{"compound": "AgInGeSe4", "space_group": "I-4", "method": "ML-r²SCAN", "r2SCAN-calculated gap in the absence of spin-orbit effects [eV]": 1.4}
{"compound": "rhombohedral Mg7Ir2Y3", "space_group": "R-3m", "method": "ML-r²SCAN", "bandwidth of hyperbolic dispersion [eV]": 0.00}